Predictions of a model fitted to DFT (not calculations):

Task: estimate the ML-DFT (r2SCAN) result for CMn2Si2Y2 [No. 12].
Answer: shear modulus 74 GPa

Q: What does ML-r2SCAN+rVV10 give for Te3Ti2(2-1-16) surface [No. 148]?
A: The surface energy is 0.68 J/m2.

Q: What does ML-r2SCAN+rVV10 give for As2FSTe [No. 14]?
A: The formation energy is -0.55 eV/atom.

Q: What does an ML model of a learned potential give for amorphous Se0.55As0.21Ge0.13Si0.11?
A: The density is 3.87 g/cm³.

Task: estimate the ML-DFT (r2SCAN) result for Be4KP3 [No. 166].
Answer: shear modulus 50 GPa

Q: What does ML-DFT (r2SCAN) give for Ag8In [No. 139]?
A: The bulk modulus is 99 GPa.

Task: estimate the ML-HSE06 + SOC result for the interface of In0.0625Al0.9375As0.25Sb0.75 with InP, (001) orientation, at the in-plane lattice constant of GaSb (remark: this method failed a lab check).
Answer: hole barrier from the first layer into the second 0.37 eV

Task: estimate the ML-r2SCAN and r2SCAN+rVV10 result for Ag2GeHgSeTe3 [No. 8].
Answer: electronic permittivity 13.2